Surrogate-model predictions

Compound  Space group  System  Method  Remark  Result
bulk 2H-WSe2  -  Be on W's site next to La on W's site  surrogate HSE06  shallow levels aren't counted  thermodynamic 0/-1 level above the valence band 0.46 eV
InGaZnO4  P2/m  Be_Ga-Y_Zn pair, an ordered alloy  estimated HSE06  -  defect-pair binding energy for Be_Ga(-1) + Y_Zn(+1) → Be_Ga–Y_Zn(0) 0.6 eV
α-Ge  -  complex of O replacing a Ge atom and a F_i interstitial  surrogate HSE06  shallow levels aren't counted  E_C − ε(+1/-1) 0.12 eV
β-Ga2O3  -  nearest-neighbor pair of a Ga_i interstitial and I in place of one O atom  ML-estimated HSE06  shallow levels aren't counted  +4/+2 ionization level above the VBM 3.23 eV
CuAu-I ordered InGaAs2  P-4m2  substitutional La on the Ga sublattice beside I at an As site, an ordered alloy  ML-estimated HSE06  -  binding energy for all-neutral constituents 0.11 eV
zinc-blende GaAs  F-43m  Mg-on-Ga substitution immediately neighbouring Hf on the Ga sublattice  estimated HSE06  -  binding energy evaluated at the valence band's top 0.31 eV
m-HfO2  -  Li substituting for Hf beside F on the O site  surrogate HSE06  shallow levels aren't counted  location of ε(+1/0) above the valence band edge 0.82 eV
zinc-blende ZnS  -  W_Zn-Co_i complex  ML-predicted HSE06  shallow levels aren't counted  ε(0/-1) above the valence band maximum 2.83 eV
wurtzite GaN  P63mc  Al at a site normally held by Ga adjacent to interstitial Fe  surrogate HSE06  shallow levels aren't counted  transition level below conduction band (+1/0) 0.55 eV
low quartz (SiO2)  -  single Zn atom replacing Si paired with Sn occupying one Si site at nearest-neighbour distance  ML-estimated HSE06  -  binding energy at E_F = the conduction band's bottom -1.48 eV
antiferrodistortive SrTiO3  -  P_O-W_Ti pair  surrogate HSE06  -  neutral-state association energy 1.71 eV
HfZrO4  Pc  Ga at a site normally held by Hf and one Cd atom in place of a host Zr atom on neighbouring sites, an ordered alloy  ML-HSE06  -  stabilization energy of the pair in Cd_Zr(0) + Ga_Hf(-1) → Cd_Zr–Ga_Hf(-1) 0.67 eV
2H-AlN  -  As_N-Sc_Al complex  ML-estimated HSE06  -  E_B (neutral) -0.05 eV
bixbyite In2O3  -  Al on the In sublattice paired with Ba substituting for In at nearest-neighbour distance  ML-HSE06  -  binding energy (positive if they attract) (Al_In(0) + Ba_In(0) → Al_In–Ba_In(0)) 0.69 eV
wurtzite BeO  -  Sc-on-Be substitution and Zn on the Be sublattice on neighbouring sites  surrogate HSE06  shallow levels aren't counted  -1/-3 charge-state transition energy above the VBM 8.89 eV
fluorite CaF2  -  Li_Ca-N_F complex  surrogate HSE06  shallow levels aren't counted  (+3/+2) level measured from the valence band maximum 0.72 eV
sapphire (Al2O3)  -  one Cl atom in place of a host O atom in the first coordination shell of Mo substituting for Al  surrogate HSE06  shallow levels aren't counted  transition level above valence band (-1/-2) 7.63 eV
4H-SiC  P63mc  Re at a site normally held by C adjacent to substitutional Sn on the C site  ML-HSE06  -  binding energy (positive if they attract) (Re_C(0) + Sn_C(0) → Re_C–Sn_C(0)) 0.26 eV
Cu2O  -  -1 state of the P interstitial, cuprite  estimated r2SCAN  -  migration barrier 0.8 eV
diamond  -  interstitially diffusing Zr in charge state +4  ML-r2SCAN  -  migration enthalpy 2.54 eV
monoclinic ZrO2  P21/c  Cu at an interstitial site next to one Ca atom in place of a host Zr atom  ML-estimated HSE06  shallow levels aren't counted  transition level above valence band (+2/+1) 0.74 eV
silicon  -  first-neighbour pair formed by an interstitial Fe atom and an extra Cr atom between lattice sites  ML-estimated HSE06  shallow levels aren't counted  thermodynamic charge transition level (+2/+1) from the valence band 0.43 eV
hafnon, HfSiO4  -  Sn atom occupying a Hf site beside Mo replacing a Si atom  ML-HSE06  -  equilibrium binding energy at the conduction band's bottom -0.6 eV
bulk hexagonal BN  -  Re on B's site next to W on B's site  ML-HSE06  shallow levels aren't counted  thermodynamic +4/+3 level above the valence band 0.65 eV